Ba2BiAlTe5 in Cmc21 by ML-r2SCAN+rVV10 and r2SCAN → elastic tensor component C13 26 GPa
CrSn4 in I4/m by ML-r2SCAN → elastic tensor component C13 38 GPa